ML estimates for known or invented materials (not calculations).

[ML-DFT-r2SCAN] KSbO3-type Ir3La3O11, neutral V_Ir, Ir-rich chemical potentials: energy of formation = 3.0 eV
[ML-DFT-r2SCAN] AgSr6Ti2 (space group #71), neutral V_Ti, Ti-rich chemical potentials: energy of formation = 0.5 eV
[ML-r2SCAN+rVV10] AgKS (space group #12), neutral V_S, S-rich chemical potentials: energy of formation = 2.5 eV
[ML-r2SCANh] yttrium orthoferrite (space group #62), neutral V_O, O-rich chemical potentials: energy of formation = 5.0 eV